Values estimated by a neural network (not simulated directly)

Formula & Space group & Case & Method & Remark & Result \\
\hline
KNbO3/BaSn0.25Ti0.75O3 on PbSnO3(001) & - & - & an ML model of a dielectric-dependent hybrid+SOC & this method failed a lab check & hole barrier from the first layer into the second 0.3 eV \\
largely disordered Lu3Nb on amorphous Al2O3 with 4.5 O/nm² between them & - & - & ML-r²SCAN & a learned potential made the glass & unrelaxed work of separation 4.0 J/m² \\
amorphous Zr$_{0.37}$Hf$_{0.36}$Si$_{0.21}$Al$_{0.06}$O$_x$ & - & - & ML-r2SCAN+rVV10 & a learned potential made the glass & Young's modulus 122 GPa \\
Pb$_2$SCl$_2$ & P$\bar{3}$m1 & - & ML-r²SCAN & - & estimated band gap 2.1 eV \\
Ni$_7$Tb$_4$Ge$_6$ & Im$\bar{3}$m & - & ML-r²SCAN & - & energy of formation -0.7 eV/atom \\
Ni$_3$CrSi$_8$ & Pm$\bar{3}$m & - & ML-r²SCAN & - & shear modulus 66 GPa \\
HfThN$_2$(0001) surface & R$\bar{3}$m & - & ML-r²SCAN & - & adsorption energy of OH by r2SCAN -2.7 eV \\
Cr2C & Fddd & neutral Cr vacancy, Cr-rich & ML-r²SCAN & - & defect formation energy 2.3 eV \\
RhInTi$_2$Y$_4$ & Fm$\bar{3}$m & - & ML-r²SCAN & - & energy of formation -0.3 eV/atom \\
ZnFrH$_3$(10$\bar{1}$4) surface & R$\bar{3}$m & from the bulk band edges & ML-r²SCAN & - & ionization energy 4.9 eV \\
AlTaO4 & P2/c & O migration by the vacancy mechanism, charge: -2, path: the easiest & ML-HSE06 on a learned potential's paths & - & migration barrier 1.4 eV \\
Pd (001) in contact with TiO2-terminated BaTiO$_3$ (001) & - & - & ML-r2SCAN+rVV10 with HSE06 band edges & - & electron barrier 0.5 eV \\
Ni$_3$Ca gate on a-SiO$_2$ & - & - & ML-r²SCAN & a learned potential made the glass; this method failed a lab check & effective work function 3.2 eV \\
interface of AlGaAs (Al fraction 0.125) with AlGaAs (Al fraction 0.5), strained to GaAs$_{0.875}$P$_{0.125}$ (110) & - & - & ML-HSE06+SOC & this method failed a lab check & hole barrier from the first layer into the second 0.2 eV \\
Sr(OH)Br·4H$_2$O & P$\bar{1}$ & - & ML-r2SCAN+rVV10 & - & estimated band gap 4.9 eV \\
amorphous Ta$_{0.59}$La$_{0.23}$Nb$_{0.18}$O$_x$ & - & - & ML-r²SCAN & a learned potential made the glass & static dielectric constant 20 \\